In what follows, the ML-estimated elastic stiffness constant C44 of LuCoAl is taken as 67 GPa. In what follows, the ML-estimated band gap of NaTi2F7 is taken as 6.1 eV.